None of the values below was calculated or measured; each is a machine-learned estimate of what the named method would yield. Some random noise has been added.

In ML-estimated r2SCAN, the segregation energy (negative when the best interface site is more stable than a site inside the semiconductor) associated with F at an interstitial site where Co meets Si(001) (remark: an idealized interface) is about -1.98 eV.
Q: What is the ML-estimated r2SCAN segregation energy (dopant energy at the best interface site minus that inside the semiconductor) for the Mg_Ge substitutional defect located at the Ge(001)/amorphous Ga2O3 boundary (remark: an idealized interface; a learned potential made the glass)? A: about -2.6 eV.
The ML-estimated r2SCAN result for the segregation energy (final minus initial energy as the dopant leaves the semiconductor interior for the best interface site) of an interface between Ni3Ge and Si(110) containing the O interstitial (remark: an idealized interface) is -0.63 eV.
For one Al atom in place of a host Si atom at the boundary between Si(001) and a film of amorphous Hf0.6Mg0.4O1.6 (remark: an idealized interface; a learned potential made the glass), the ML-estimated r2SCAN segregation energy (best interface site versus semiconductor bulk, negative values favour pile-up) is -0.9 eV.
With the ML-estimated r2SCAN functional, the interfacial dopant segregation energy for interstitial Au where Hf3Si2 meets Si(111) (remark: an idealized interface) works out to -2.9 eV.
What does ML-estimated r2SCAN give for the segregation energy of Mn at an interstitial site at the Si(111) face beneath a layer of Rh2Si (remark: an idealized interface)? -2.02 eV.
For a system consisting of Pd at an interstitial site at the Si(001) face beneath a layer of Sn (remark: an idealized interface), the ML-estimated r2SCAN energy of segregation (dopant at the optimal interface site minus dopant in the semiconductor) is -1.54 eV.
Density functional theory with ML-estimated r2SCAN puts the segregation energy per atom (most stable interface position minus a position inside the semiconductor) for an interface between TaNi2Ga and Si(110) containing Al on a host lattice site (remark: an idealized interface) at -1.3 eV.
For reference, the ML-estimated r2SCAN dopant segregation energy for an interstitial Ru atom at the interface of Ge(111) with an overlayer of Yb (fcc) (remark: an idealized interface) is -2.07 eV.
ML-estimated r2SCAN puts the dopant segregation energy (best interface site relative to the semiconductor interior, negative if the interface is preferred) for Se at a site normally held by Ge at the interface of Ge(001) with an overlayer of Ir (remark: an idealized interface) at -2.3 eV.
Note that the ML-estimated r2SCAN segregation energy for RhSn on Si(111) with the Hf interstitial at the interface (remark: an idealized interface) is -3.2 eV.
Note on an interstitial W atom where TiAl meets Ge(111) (remark: an idealized interface): segregation energy per dopant atom with ML-estimated r2SCAN is -3.2 eV.
With exchange and correlation described by ML-estimated r2SCAN, the segregation energy (energy change on moving the dopant from inside the semiconductor to its most stable interface site) for Se at a site normally held by Ge at the NbPd3/Ge(001) interface (remark: an idealized interface) is -2.06 eV.
For Fe at an interstitial site located at the Si(111)/YTe boundary (remark: an idealized interface), the energy of segregation (dopant at the optimal interface site minus dopant in the semiconductor) expected from ML-estimated r2SCAN is -1.4 eV.
For an extra H atom between lattice sites at the GdSi2/Si(001) interface (remark: an idealized interface), ML-estimated r2SCAN gives the dopant segregation energy (positive if the dopant prefers the semiconductor interior to every interface site) as about -1.3 eV.
The predicted minimum segregation energy (interface minus semiconductor interior, at the most favourable site) for a single Ru interstitial at the Nb3Ge/Ge(110) interface (remark: an idealized interface), using ML-estimated r2SCAN, is -3.8 eV.
